(001)-oriented Ca₇Zn₁₆GeP₁₆ surface [C2/m]
functional: ML-r2SCAN meta-GGA
ionization energy: 4.48 eV

Cd₄Sb₇Se [R-3m]
functional: ML-r2SCAN+rVV10
heat of formation: -0.07 eV atom⁻¹

I41md NbP(103) on P-3m1 BaMg2Sb2(0001)
functional: ML-r2SCAN+rVV10 with HSE06 band edges
remark: this method failed a lab check
Schottky barrier height for electrons: 0.68 eV

PrNdTe₂ [R-3m]
functional: ML-r2SCAN+rVV10
ω_p: 5.29 eV

ZnAu₂F₈ [P2₁/c], fluorine self-interstitial
functional: ML-HSE06 hybrid DFT
remark: further charges may be stable
ε(-/0) − E_v: 2.16 eV

glassy Hf₁₃.₆La₁₂.₁Zr₆.₆Al₄.₄O₅₉.₅N₃.₈
functional: ML-r2SCAN with HSE06's shift
remark: a learned potential made the glass; this method failed a lab check
estimated Tauc optical gap: 4.45 eV

CaHfTiCo₂Sb₂N [I4/mcm]
functional: ML-HSE06 hybrid DFT
estimated energy gap: 0.00 eV

Ir(111) on BN(110) (zinc blende type)
functional: ML-r2SCAN+rVV10
remark: this method failed a lab check
ideal work of separation: 1.88 J/m²

PuCo2Ge2 [I4/mmm]
functional: ML-r2SCAN, quasi-harmonic to first order
mean linear thermal expansion coefficient at 300 K from r2SCAN: 11.4 ppm/°C

SrCrC [P4/nmm]
functional: ML-r2SCAN+rVV10, quasi-harmonic to first order
mean linear thermal expansion coefficient at 300 K from r2SCAN: 10.9 ppm/°C

C14H14O2S2 [C2/c]
functional: ML-r2SCAN+rVV10
hole effective mass m_h*: 5.5 m0

hexagonal Si₃N₄(10-10)/cubic SrS(100)
functional: ML-r2SCAN+rVV10
remark: this method failed a lab check
ideal work of separation: 1.31 J/m²

F-43m AlSb(111)B on Pmc21 InGaN2(010) [wurtzite (10-10)]
functional: ML-r2SCAN+rVV10
remark: this method failed a lab check
ideal work of separation: 1.98 J/m²

(100)-oriented Sr₄TiMo₃O₁₂ surface [P4/mmm]
functional: ML-r2SCAN meta-GGA
surface energy per unit area: 1.32 J/m²

CoNi2Bi2S2 [C2/m]
functional: ML-r2SCAN meta-GGA
ω_p: 2.91 eV

ZnCa3Sc2Ta2O12 [Pn-3], (111) surface
functional: ML-r2SCAN meta-GGA
surface energy per unit area: 1.42 J/m²

Na₂Pt(OH)₆ homobilayer
functional: ML-r2SCAN+rVV10
remark: this method failed a lab check
W_sep: 0.620 J/m²

Rb₂SiSb₂Se₆ [P4/mcc]
functional: ML-r2SCAN meta-GGA
clamped-ion permittivity ε_∞ computed with the r2SCAN functional: 6.01

CsRuV₂O₈ [C2/m], sulfur at the oxygen position, in the growth environment that most promotes this defect
functional: ML-r2SCAN with HSE06 band edges
remark: further charges may be stable
midgap formation energy: 2.55 eV

gold (Au), single tin impurity atom
functional: ML-r2SCAN meta-GGA
enthalpy of solution from the pure element: 0.10 eV

FeCeTaO6 [P42nm]
functional: ML-r2SCAN+U
hole effective mass m_h*: 2.03 m0

Ba3Ti13Al9IrRh8 [Pmmn]
functional: ML-r2SCAN meta-GGA
compression modulus: 71 GPa

NbNiTe₅ homobilayer
functional: ML-r2SCAN+rVV10
remark: this method failed a lab check
W_sep: 0.351 J/m²

calcium carbodiimide (CaCN₂) [R-3m], for T = 300 K
functional: ML-r2SCAN meta-GGA
lattice thermal conductivity κ_l in the absence of isotopic disorder: 14.9 W/(m·K)

ZrTa4ZnGe4Ru2 [P4/mmm]
functional: ML-r2SCAN meta-GGA
bulk resistivity at room temperature: 47 μΩ cm

(100)-oriented WRuGe surface [Cmc2₁]
functional: ML-r2SCAN meta-GGA
work function Φ: 4.46 eV

TlTaS₃ [R-3]
functional: ML-HSE06 hybrid DFT
estimated energy gap: 1.12 eV

Rb₄Ho₃BiTe₈ [R-3m], Bi–Ho antisite pair, charge: 0
functional: ML-r2SCAN+rVV10
formation energy of a close antisite pair: 0.00 eV

dilithium chromate (Li₂CrO₄) [R-3]
functional: ML-r2SCAN meta-GGA
remark: without LO-TO splitting
highest-frequency Γ mode without LO–TO splitting: 973 cm^-1

NaTlHg₂Te₄ [I-42m]
functional: ML-DD-r2SCANH with spin-orbit coupling
estimated energy gap: 0.47 eV

strontium lanthanum gallate (SrLaGaO₄) [Pca2₁], lithium at the strontium position
functional: ML-DD-RSH-CAM
remark: further charges may be stable
ε(0/+) − E_v: 1.59 eV

(011)-oriented ordered Cs₂Se₁.₅S₁.₅ surface [P2₁]
functional: ML-r2SCAN+rVV10
surface energy per unit area: 0.27 J/m²